Approximate values: calculated results with some random noise added.

Applied to the N_O-Zn_Sn associate in rutile SnO2 (P42/mnm, No. 136), approximate hybrid DFT (HSE06) gives the association energy (neutral pair from neutral constituents, energy released on pairing) as 2.3 eV.
If approximate hybrid DFT (HSE06) is used for the S_As-Sn_In associate in CuAu-type In0.5Ga0.5As (alloy with ordered site occupancy), the resulting association energy (neutral pair from neutral constituents, energy released on pairing) is -0.66 eV.
Here the association energy (neutral pair from neutral constituents, energy released on pairing) for C on O's site next to Ti on Hf's site in monoclinic HfO2 (P21/c) is given by approximate hybrid DFT (HSE06) as 1.07 eV.
Property: association energy (neutral pair from neutral constituents, energy released on pairing); system: Si on B's site next to interstitial H in cubic BAs (F-43m); approximate hybrid DFT (HSE06) value: about 1.8 eV.
The value we adopt for the approximate hybrid DFT (HSE06) association energy (neutral pair from neutral constituents, energy released on pairing) of the N_O-P_Ge associate in alpha-quartz GeO2 is about 3.57 eV.
The approximate hybrid DFT (HSE06) number for the association energy (neutral pair from neutral constituents, energy released on pairing) of the O_S-Re_W associate in 2H-WS2 (remark: the donor level of Re_W is probably too deep) is about 0.06 eV.
Approximate hybrid DFT (HSE06) association energy (neutral pair from neutral constituents, energy released on pairing) for the Si_B-V_B associate in BN (F-43m, No. 216): 5.28 eV.
The association energy (neutral pair from neutral constituents, energy released on pairing) for the Zn_Ga-V_Ga associate in hexagonal GaN (remark: Zn_Ga–v_Ga(0) can rearrange into a lower defect; the host may rearrange around Zn_Ga–v_Ga(0); Zn_Ga–v_Ga can rearrange into a lower defect), according to approximate hybrid DFT (HSE06), is about 1.33 eV.
Approximate hybrid DFT (HSE06) | B on Ga's site next to interstitial Ga in wurtzite GaN (P63mc) | association energy (neutral pair from neutral constituents, energy released on pairing) | 3.78 eV
In this work, the association energy (neutral pair from neutral constituents, energy released on pairing) for the Hf_Si-Mg_Si associate in β-Si3N4 (P63/m, No. 176) at the approximate hybrid DFT (HSE06) level is 0.35 eV.
